# A fitted model's guesses for real and hypothetical materials (not calculations)

ML-DFT (r2SCAN) run on Ti5Au2Al (I4/mmm) finished: estimated band gap = 0.00 eV
ML-r²SCAN+rVV10 run on GaZn₂Sb (I-42m) finished: estimated band gap = 0.00 eV
ML-DFT (r2SCAN) run on TaCaS (P2₁/c) finished: estimated band gap = 0.00 eV
ML-r²SCAN+rVV10 run on Rh₅V₂O₁₂ (C2/m) finished: estimated band gap = 0.00 eV